Surrogate-model predictions

| compound | functional | remark | result |
|---|---|---|---|
| Im-3m Na(110) on C2/m Zn2V2O7(110) | ML-predicted r2SCAN+rVV10 | this method failed a lab check: work of separation | separation work 1.22 J m⁻² |
| I4/mmm Sr4As2O (001)/P41212 SiO2 (001) interface | ML-predicted r2SCAN+rVV10 | - | separation work 2.94 J m⁻² |
| I-42m Cu2CdGeTe4 (001)/P-4m2 InGaSb2 (001) [zincblende (100)] interface | ML-predicted r2SCAN+rVV10 | - | separation work 0.76 J m⁻² |
| Fm-3m Cu (111)/Fm-3m ScAs (100) interface | ML-predicted r2SCAN+rVV10 | - | separation work 1.9 J m⁻² |
| Pnma IrGe (001)/Fm-3m Pt (110) interface | ML-predicted r2SCAN+rVV10 | - | separation work 3.54 J m⁻² |
| Cmcm ZrSi2(010) on P63/mmc Os(10-11) | ML-predicted r2SCAN+rVV10 | - | separation work 5.71 J m⁻² |
| R-3m Ba3Nb2O8 (0001)/P-3m1 TiS2 (0001) interface | ML-predicted r2SCAN+rVV10 | - | separation work 0.36 J m⁻² |
| R-3m PtTe (0001)/Pnma PdSi (101) interface | ML-predicted r2SCAN+rVV10 | - | separation work 1.16 J m⁻² |
| I-42d CuInTe2 (001)/P63/mmc GaSe (0001) interface | ML-predicted r2SCAN+rVV10 | - | separation work 0.18 J m⁻² |
| P-3m1 PtTe2(0001) on Fm-3m Co2MnGe(111) | ML-predicted r2SCAN+rVV10 | - | separation work 2.32 J m⁻² |
| Pm-3n Nb3Pt (100)/P63/mmc Ta2AlC (0001) interface | ML-predicted r2SCAN+rVV10 | - | separation work 5.43 J m⁻² |
| Pm-3m TiRe (100)/Fm-3m K2O (110) interface | ML-predicted r2SCAN+rVV10 | this method failed a lab check: work of separation | separation work 2.05 J m⁻² |
| R-3 MgPSe3(0001) on R-3m YOF(0001) | ML-predicted r2SCAN+rVV10 | - | separation work 0.37 J m⁻² |
| P63/mmc Hf (10-10)/P-3m1 SrMg2As2 (10-11) interface | ML-predicted r2SCAN+rVV10 | this method failed a lab check: work of separation | separation work 1.62 J m⁻² |
| P6/mmm HfB2(10-11) on Pm-3m SrTl(100) | ML-predicted r2SCAN+rVV10 | - | separation work 1.92 J m⁻² |
| R-3m PdCoO2(01-15) on I4/mcm Fe2B(001) | ML-predicted r2SCAN+rVV10 | - | separation work 3.07 J m⁻² |
| Fd-3m NdPt2 (110)/P-62m TaN (10-11) interface | ML-predicted r2SCAN+rVV10 | - | separation work 2.92 J m⁻² |
| Pbcn W2C (111)/R-3m LiPb (10-11) interface | ML-predicted r2SCAN+rVV10 | - | separation work 2.41 J m⁻² |
| P63/mmc NiSb (10-11)/Pm-3m CsPbBr3 (110) interface | ML-predicted r2SCAN+rVV10 | this method failed a lab check: work of separation | separation work 0.68 J m⁻² |
| I4/mmm Y2BiO2(103) on P-3m1 La2O3(01-11) | ML-predicted r2SCAN+rVV10 | this method failed a lab check: work of separation | separation work 1.12 J m⁻² |
| Fm-3m Ba2MgWO6 (100)/Pm-3m CsPbCl3 (100) interface | ML-predicted r2SCAN+rVV10 | - | separation work 1.05 J m⁻² |
| Mo(110) on CoSi2(111) (fluorite structure) | ML-predicted r2SCAN+rVV10 | this method has passed no lab check, and failed one on pairs that react | ideal work of separation (W_sep) 4.36 J m⁻² |
| P63/mmc La(0001) on Pmmn TaNi3(100) | ML-predicted r2SCAN+rVV10 | - | separation work 3.18 J m⁻² |
| P63/mmc PdTe (10-10)/P63/mmc LiO (10-10) interface | ML-predicted r2SCAN+rVV10 | this method failed a lab check: work of separation | separation work 0.3 J m⁻² |
| Im-3m Cs (111)/Fm-3m MgO (100) interface | ML-predicted r2SCAN+rVV10 | this method failed a lab check: work of separation | separation work 0.22 J m⁻² |
| R-3m Bi(01-12) on P-43m Cu3NbS4(110) | ML-predicted r2SCAN+rVV10 | this method failed a lab check: work of separation | separation work 0.52 J m⁻² |
| Sr-terminated SrMoO3 (001) (cubic perovskite structure)–Ce (111) interface | ML-predicted r2SCAN+rVV10 | this method has passed no lab check, and failed one on pairs that react | ideal work of separation (W_sep) 1.78 J m⁻² |
| Fm-3m NbC (100)/Fm-3m BaF2 (110) interface | ML-predicted r2SCAN+rVV10 | this method failed a lab check: work of separation | separation work 0.65 J m⁻² |
| Ca(001) on AlN(11−20) (wurtzite structure) | ML-predicted r2SCAN+rVV10 | this method failed its lab check | ideal work of separation (W_sep) 1.67 J m⁻² |
| R-3m Y2C (0001)/C2/m TaSb2 (20-1) interface | ML-predicted r2SCAN+rVV10 | - | separation work 2.64 J m⁻² |
| P-6m2 ZrTe (11-20)/R-3m MgAl2Se4 (0001) interface | ML-predicted r2SCAN+rVV10 | this method failed a lab check: work of separation | separation work 0.34 J m⁻² |
| P63/mmc Mg(0001) on Pnma Cr3C(001) | ML-predicted r2SCAN+rVV10 | - | separation work 3 J m⁻² |